IrO2(110)/ML TiS3 by ML-r²SCAN+rVV10 with HSE06 band edges (remark: this method failed a lab check) => n-SBH 0.15 eV
Nb(100)/ML GaTe by ML-r²SCAN+rVV10 with HSE06 band edges (remark: this method failed a lab check) => n-SBH 1.19 eV
Bi(01-12)/ML InSe by ML-r²SCAN+rVV10 with HSE06 band edges (remark: this method failed a lab check) => n-SBH 0.22 eV
In(001)/ML GaTe by ML-r²SCAN+rVV10 with HSE06 band edges (remark: this method failed a lab check) => n-SBH 0.51 eV
RuAl(110)/ML SnS by ML-r²SCAN+rVV10 with HSE06 band edges (remark: this method failed a lab check) => n-SBH 0.93 eV
IrTe2/ML ZrS2 by ML-r²SCAN+rVV10 with HSE06 band edges (remark: this method failed a lab check) => n-SBH 0.30 eV
Al(111)/ML ZrSe3 by ML-r²SCAN+rVV10 with HSE06 band edges (remark: this method failed a lab check) => n-SBH 0.32 eV
monolayer MoSe2 on Nb(100) by ML-r²SCAN+rVV10 with HSE06 band edges (remark: this method failed a lab check) => n-SBH 0.76 eV
Rh(110)/ML MoSi2N4 by ML-r²SCAN+rVV10 with HSE06 band edges (remark: this method failed a lab check) => n-SBH 0.21 eV
monolayer SnS2 on Hf(0001) by ML-r²SCAN+rVV10 with HSE06 band edges (remark: this method failed a lab check) => n-SBH 1.11 eV
monolayer WS2 on Ta(100) by ML-r²SCAN+rVV10 with HSE06 band edges (remark: this method failed a lab check) => n-SBH 0.71 eV
Cu(110)/ML ZrS2 by ML-r²SCAN+rVV10 with HSE06 band edges (remark: this method failed a lab check) => n-SBH 0.35 eV
Nb2CS2/ML MoSe2 by ML-r²SCAN+rVV10 with HSE06 band edges (remark: this method failed a lab check) => n-SBH 1.64 eV
Ru(10-11)/ML WSSe (S side down) by ML-r²SCAN+rVV10 with HSE06 band edges (remark: this method failed a lab check) => n-SBH 0.74 eV
Bi(01-12)/ML ZrSe3 by ML-r²SCAN+rVV10 with HSE06 band edges (remark: this method failed a lab check) => n-SBH 0.43 eV
Mg(0001)/ML α-In2Se3 (octahedral In down) by ML-r²SCAN+rVV10 with HSE06 band edges (remark: this method failed a lab check) => n-SBH -0.30 eV
monolayer Bi2Te3 on Bi(0001) by ML-r²SCAN+rVV10 with HSE06 band edges (remark: this method failed a lab check) => n-SBH -0.73 eV
Pb(111)/ML α-In2Se3 (octahedral In down) by ML-r²SCAN+rVV10 with HSE06 band edges (remark: this method failed a lab check) => n-SBH -0.53 eV
In(101)/ML PtSe2 by ML-r²SCAN+rVV10 with HSE06 band edges (remark: this method failed a lab check) => n-SBH 0.62 eV
monolayer phosphorene on Zn(10-10) by ML-r²SCAN+rVV10 with HSE06 band edges (remark: this method failed a lab check) => n-SBH 0.39 eV
ZrN(100)/ML BiOBr by ML-r²SCAN+rVV10 with HSE06 band edges (remark: this method failed a lab check) => n-SBH -0.87 eV
Au(110)/ML PdS2 by ML-r²SCAN+rVV10 with HSE06 band edges (remark: this method failed a lab check) => n-SBH 0.51 eV
WSi2(110)/ML PdSe2 by ML-r²SCAN+rVV10 with HSE06 band edges (remark: this method failed a lab check) => n-SBH 0.87 eV
Fe(100)/ML PdSe2 by ML-r²SCAN+rVV10 with HSE06 band edges (remark: this method failed a lab check) => n-SBH 1.21 eV
VSe2/ML PtTe2 by ML-r²SCAN+rVV10 with HSE06 band edges (remark: this method failed a lab check) => n-SBH 0.83 eV
Al(111)/ML GeS by ML-r²SCAN+rVV10 with HSE06 band edges (remark: this method failed a lab check) => n-SBH 0.90 eV
Ti2CCl2/ML GaSe by ML-r²SCAN+rVV10 with HSE06 band edges (remark: this method failed a lab check) => n-SBH 1.36 eV
Ir(111)/ML ZrNCl by ML-r²SCAN+rVV10 with HSE06 band edges (remark: this method failed a lab check) => n-SBH 0.53 eV
monolayer GaTe on Ga(010) by ML-r²SCAN+rVV10 with HSE06 band edges (remark: this method failed a lab check) => n-SBH 0.66 eV
ZrTe2/ML InSe by ML-r²SCAN+rVV10 with HSE06 band edges (remark: this method failed a lab check) => n-SBH 0.95 eV
Ag(110)/ML ZrNCl by ML-r²SCAN+rVV10 with HSE06 band edges (remark: this method failed a lab check) => n-SBH 0.08 eV
NbS2/ML MoSi2N4 by ML-r²SCAN+rVV10 with HSE06 band edges (remark: this method failed a lab check) => n-SBH 2.00 eV